(11-3) Nb4Ru5Ir surface (space group #2)
functional: ML-r2SCAN
WF: 4.61 eV

Ag2ZnBr4 (space group #62), one silver and one zinc atom with their lattice sites swapped, charge: 0
functional: ML-r2SCAN
antisite pair formation energy (nearby sites): 0.75 eV